Properties predicted by machine learning for materials that may not exist

Calculations on Sn10H8VO6 (C2/c) with ML-r²SCAN+rVV10 yield a shear modulus of 10.2 GPa.